Task: estimate the ML-r2SCAN+U+rVV10 result for MnLiKI₄ [No. 82].
Answer: CBM effective mass 4.4 mₑ

Task: estimate the ML-r2SCAN+U result for Cu₂Fe₈Sr₃RaO₁₈ [No. 164].
Answer: CBM effective mass 5.3 mₑ

Q: What does ML-HSE06 with spin-orbit coupling where it matters, over all directions give for AsSiTe₃ [No. 148]?
A: The CBM effective mass is 0.169 mₑ.

Task: estimate the ML-r2SCAN+rVV10 result for LiPoH·H₂O [No. 12].
Answer: CBM effective mass 0.38 mₑ

Task: estimate the ML-HSE06 with spin-orbit coupling where it matters, over all directions result for TlCs₄Te₃Br₅Cl₂ [No. 15].
Answer: CBM effective mass 0.67 mₑ

Task: estimate the ML-r2SCAN+rVV10 result for Al₈Si₂Ge₅TeSe₆ [No. 1].
Answer: CBM effective mass 0.44 mₑ

Task: estimate the ML-DFT-r2SCAN result for LaLiO₂ [No. 33].
Answer: CBM effective mass 2.01 mₑ

Q: What does ML-DFT-r2SCAN give for Al₁₄Mn₂K₇SiSb₇O₄₆ [No. 5]?
A: The CBM effective mass is 0.54 mₑ.

Task: estimate the ML-r2SCAN+U result for Cr₃U₂ZrK₃O₁₇ [No. 31].
Answer: CBM effective mass 14.8 mₑ

Task: estimate the ML-DFT-r2SCAN result for CsTaSb₂O₈ [No. 12].
Answer: CBM effective mass 0.64 mₑ

Q: What does ML-r2SCAN+rVV10 give for C₆H₄Ag₂N₄ [No. 14]?
A: The CBM effective mass is 1.73 mₑ.

Q: What does ML-r2SCAN+U give for MnBi₂O₄ [No. 130]?
A: The CBM effective mass is 0.61 mₑ.

Q: What does ML-r2SCAN+U give for MoYBa₂O₆ [No. 14]?
A: The CBM effective mass is 0.93 mₑ.

Q: What does ML-r2SCAN+rVV10 give for C₁₃H₈BrAu₂NO [No. 2]?
A: The CBM effective mass is 3.5 mₑ.

Q: What does ML-DFT-r2SCAN give for ZrSr₂GeO₆ [No. 2]?
A: The CBM effective mass is 0.72 mₑ.

Task: estimate the ML-r2SCAN+rVV10 result for RbSbSe₃ [No. 4].
Answer: CBM effective mass 0.56 mₑ

Task: estimate the ML-DFT-r2SCAN result for AcCu2ScO2Se2 [P4mm].
Answer: CBM effective mass 1.03 mₑ

Task: estimate the ML-DFT-r2SCAN result for Y3ThAl3S8 [Pbcn].
Answer: CBM effective mass 0.82 mₑ

Q: What does ML-DFT-r2SCAN give for Mg3P2 [R-3c]?
A: The CBM effective mass is 0.37 mₑ.

Task: estimate the ML-r2SCAN, without spin-orbit coupling, over all directions result for C₁₂H₁₆N₂ [No. 14].
Answer: CBM effective mass 3.7 mₑ

Task: estimate the ML-r2SCAN+U+rVV10 result for WTaCa₂O₆ [No. 11].
Answer: CBM effective mass 1.41 mₑ

Task: estimate the ML-DFT-r2SCAN result for Gd2Lu3Mo5Br5O20 [P-1].
Answer: CBM effective mass 7.1 mₑ

Task: estimate the ML-r2SCAN, without spin-orbit coupling, over all directions result for BaPbB₂O₆ [No. 148].
Answer: CBM effective mass 0.89 mₑ

Task: estimate the ML-HSE06 with spin-orbit coupling where it matters, over all directions result for SrNaCl₃ [No. 62] (carriers: electrons).
Answer: CBM effective mass 0.43 mₑ